Learned estimates of DFT results for known or invented materials.

[ML-HSE06] orthorhombic Ba4 Ca1 N6 Si2 (space group Fddd), Si-site vacancy (remark: further charges may be stable): transition level above valence band (+1/0) = 1.65 eV
[ML-r2SCAN] V₃Mn in contact with Al₂O₃ (remark: a learned potential made the glass; this method failed a lab check): effective work function = 3.90 eV
[ML-r2SCAN] orthorhombic Bi2 Mg6 N1 P1 (space group C222): formation energy = -0.56 eV per atom
[ML-HSE06] cubic ordered Ga₀.₈₇₅Al₀.₁₂₅As (space group F4̄3m), Ga-site Si (remark: further charges may be stable): transition level above valence band (+1/0) = 1.48 eV
[ML-r²SCAN+rVV10] rhombohedral Bi4 La1 Pt2 Zr1 (space group R3̄): formation energy = -0.66 eV per atom
[ML-r²SCAN+rVV10] Rh(111) on YAlO3(100) (orthorhombic perovskite structure) (remark: this method failed a lab check): work of separation = 1.53 J/m²
[ML-r2SCAN] cubic triiron aluminide(111) (space group Pm3̄m): surface energy = 2.18 J/m²
[ML-HSE06] triclinic C₁₁H₁₀F₂CuIBr₂S₂(010) (space group P1̄), from the bulk band edges: ionization potential = 5.32 eV
[ML-r²SCAN with HSE06 band edges] trigonal potassium tellurite (space group P3̄), K-site Ba, under the most favorable growth conditions for the defect (remark: further charges may be stable): formation energy with Fermi level in mid gap = 0.13 eV
[ML-HSE06] orthorhombic O6 Pb1 Pt2 (space group Pbcn): electronic permittivity = 7.95
[ML-r2SCAN] amorphous Fe62Zr18Ba20 (remark: a learned potential made the glass): formation energy = 0.16 eV/atom
[ML-r2SCAN] crystalline Sc₃MoC₄ in contact with Al₂O₃ (remark: a learned potential made the glass; this method failed a lab check): effective work function = 3.53 eV
[ML-r2SCAN] tetragonal ordered ThMn₂Si₁.₇₅Sn₀.₂₅C(001) (space group P4/mmm): adsorption energy of N by r2SCAN = -1.38 eV
[ML-HSE06] orthorhombic Ca1 Ni4 O5(011) (space group Immm), from the bulk band edges: ionization potential = 5.06 eV
[ML-r²SCAN+U] SrNi2F8 (space group C2): mean electron effective mass = 4.5 electron masses
[ML-HSE06 with spin-orbit coupling where it matters, over all directions] monoclinic Al3 As1 P1 Sb1 (space group Cm), carriers: electrons: mean electron effective mass = 0.32 electron masses
[ML-PBEsol] rhombohedral Mg1 N2 Sc1 (space group R3̄m): bulk modulus = 168 GPa
[an ML model of a dielectric-dependent hybrid + spin-orbit coupling] AgNbO₃/K₀.₅Ag₀.₅Nb₀.₇₅Sb₀.₂₅O₃ heterojunction on BaSnO₃(001) (remark: this method failed a lab check): hole barrier from the first layer into the second = 0.50 eV
[ML-r²SCAN+rVV10 with HSE06 band edges] NaCl-type TbAs(100)/cubic TiNiSn(100) contact (remark: this method failed a lab check; 4f levels left out): electron barrier = 0.14 eV
[ML-r²SCAN with HSE06 band edges] rhombohedral Be1 Se4 Zn3 (space group R3m), Zn-site Li (remark: further charges may be stable): transition level above valence band (0/-1) = 0.16 eV
[ML-r²SCAN+U] monoclinic Fe1 O7 Sc1 Si2(112̄) (space group C2): surface energy = 1.23 J/m²
[ML-r2SCAN] Ti5Se4 (space group I4/m), (100) surface: work function = 3.61 eV
[ML-r2SCAN] monoclinic Cr2 Cu1 O24 Ti6 V6 (space group Pm): mean electron effective mass = 9.9 electron masses
[ML-r2SCAN] WRh₃ contact to Si(001), with Sr segregation: interface energy = -0.71 J/m²